Machine-learning estimates, not calculations

Within ML-r2SCAN+rVV10, Fm-3m Co(110) on P41212 SiO2(100) (remark: this method failed a lab check: work of separation) is found to have a work of separation of 2.52 J/m².
Within ML-r2SCAN+rVV10, an Ag3Sn(021)/RuAl(110) stack is found to have a work of separation of 2.69 J/m².